Machine-learning estimates, not calculations

With ML-r²SCAN+rVV10, we obtain for RhSi (110) on top of CoPt (100) a work of separation of 4.22 J/m².

With ML-r²SCAN+rVV10, we obtain for Fm-3m Ac(111) on I4/mcm Hf2Si(211) a work of separation of 2.35 J/m².